1. non-crystalline TaHfLaOx (Ta:Hf:La = 43:40:17): ML-r2SCAN+rVV10 (remark: a learned potential made the glass) E 109 GPa
2. non-crystalline hafnium barium aluminum oxide (Ba/(Hf+Ba+Al) = 0.11, Al/(Hf+Ba+Al) = 0.07): ML-r2SCAN+rVV10 (remark: a learned potential made the glass) E 127 GPa
3. non-crystalline SiCaPYOx (Si:Ca:P:Y = 75:10:9:6): ML-r2SCAN+rVV10 (remark: a learned potential made the glass) E 64 GPa
4. non-crystalline Ti–Ge–Se (22 at.% Ti, 20 at.% Ge and 58 at.% Se): ML-r2SCAN+rVV10 (remark: a learned potential made the glass) E 30.0 GPa
5. amorphous Zn29Se25Ge24Mg22 oxide: ML-r2SCAN+rVV10 (remark: a learned potential made the glass) E 72 GPa
6. non-crystalline Ga–P–Se (13 at.% Ga, 32 at.% P and 55 at.% Se): ML-r2SCAN+rVV10 (remark: a learned potential made the glass) E 21.6 GPa
7. amorphous Te73Ti27 oxide: ML-r2SCAN+rVV10 (remark: a learned potential made the glass) E 54 GPa
8. amorphous Ta90Ti5B5 oxide: ML-r2SCAN+rVV10 (remark: a learned potential made the glass) E 91 GPa